Within ML-r2SCAN and HSE06, Dy6MoO12 (R-3, #148) is found to have an ε_s of 26.8.
Within ML-HSE06 hybrid DFT, SrLaTiNbO4N2 (P2_1, #4) is found to have an ε_s of 93.
CsLu2F7 (Cmmm, #65) was studied in ML-r2SCAN meta-GGA, where its ε_s equals 7.5.
Ba6HoSc(BO3)6 (R-3, #148) was studied in ML-r2SCAN meta-GGA, where its ε_s equals 11.9.
Sr4Ca6Sm2Sc3Sb5O30 (P2_1/m, #11) was studied in ML-r2SCAN and HSE06, where its ε_s equals 19.8.
Within ML-r2SCAN meta-GGA, Rb2H4TeO6 (C2/c, #15) is found to have an ε_s of 6.7.
Sm2(CN2)3 (C2/m) was studied in ML-r2SCAN meta-GGA, where its ε_s equals 10.7.
Within ML-r2SCAN+U, with HSE06's ε∞, NH4AlGeO4 (P-1, #2) is found to have an ε_s of 5.83.
Within ML-HSE06 hybrid DFT, Er2SnO5 (C2/c, #15) is found to have an ε_s of 14.4.
SnB4S7 (Pmn2_1, #31) was studied in ML-r2SCAN+rVV10 and HSE06, where its ε_s equals 12.8.
Within ML-r2SCAN meta-GGA, NaCr2FeO6 (Fmm2, #42) is found to have an ε_s of 25.0.
SrZn2Te3 (Cmc2_1, #36) was studied in ML-HSE06 hybrid DFT, where its ε_s equals 10.8.
Within ML-r2SCAN and r2SCAN+rVV10, CsCd2Cl5 (I4/mcm, #140) is found to have an ε_s of 8.2.
Within ML-r2SCAN meta-GGA, Li3BiTe3 (R-3, #148) is found to have an ε_s of 22.7.
Within ML-r2SCAN+rVV10 and HSE06, TcH3C2Se2Cl2 (P-1, #2) is found to have an ε_s of 5.60.
Sr3BaBe2O8 (C2/m, #12) was studied in ML-r2SCAN+U and HSE06, where its ε_s equals 16.0.